Properties predicted by machine learning for real and hypothetical materials (not simulated directly):

| crystal | symmetry | method | electron effective mass including polaronic renormalisation [m_0] |
|---|---|---|---|
| tetragonal BiIn2S4 | P4/nnc, No. 126 | ML-r²SCAN+rVV10 and r²SCAN | 0.7 |
| BaTiP2S8 | P-4m2 | ML-r²SCAN | 5 |
| rhombohedral Ag3S3Sc | R-3, No. 148 | ML-r²SCAN | 0.4 |
| hexagonal BaCF2O3Sr | P63/m, No. 176 | ML-r²SCAN | 3.5 |
| rhombohedral CoH12O12Tl3 | R-3, No. 148 | ML-r²SCAN+U+rVV10 and r²SCAN+U | 0.5 |
| CdGeAsP | Cc | ML-r²SCAN | 0.06 |
| Mg3ZnCd3S7 | Amm2 | ML-r²SCAN | 0.27 |
| tetragonal GaMg2N4P | I-4, No. 82 | ML-r²SCAN | 0.39 |
| trigonal CdFKMg2O6Tl2 | P-31c, No. 163 | ML-r²SCAN | 0.4 |
| Pb2GaSbSe5 | P1 | ML-r²SCAN+rVV10 and r²SCAN | 0.5 |
| hexagonal CFO3RbSr | P-6c2, No. 188 | ML-r²SCAN | 1.7 |
| monoclinic LiPSe2 | Cc, No. 9 | ML-r²SCAN | 0.5 |
| Pr2O2Se | P-3m1 | ML-r²SCAN | 0.8 |
| rhombohedral KMgS2SeY | R3m, No. 160 | ML-r²SCAN+rVV10 and r²SCAN | 1.0 |
| tetragonal GeSi7 | I-42m, No. 121 | ML-r²SCAN | 0.33 |
| orthorhombic S3Sc4Se3 | Pmc21, No. 26 | ML-r²SCAN+rVV10 and r²SCAN | 1.2 |
| orthorhombic Ga3N5W | Cmc21, No. 36 | ML-r²SCAN | 1.1 |
| ZrW2O8 | C2 | ML-r²SCAN+rVV10 and r²SCAN | 2.8 |
| monoclinic O7Os2P2 | C2/c, No. 15 | ML-r²SCAN | 2.5 |
| tetragonal Cd2CuGaS4 | I-42m, No. 121 | ML-r²SCAN+rVV10 and r²SCAN | 0.16 |
| monoclinic Al2Ba2CaF14Ni | C2/c, No. 15 | ML-r²SCAN | 14 |
| triclinic AsGaS2Zn2 | P1, No. 1 | ML-r²SCAN | 0.16 |
| triclinic C14H17N3O3 | P-1, No. 2 | ML-r²SCAN | 7 |
| Na3As | R-3c | ML-r²SCAN+rVV10 and r²SCAN | 0.11 |